Output of a DFT surrogate (not calculations)

[ML-r2SCAN+rVV10 with HSE06 band edges] Fm-3m RbF(100) on Fm-3m KBr(110): valence band offset ΔEv (positive if lower in KBr) = -1.8 eV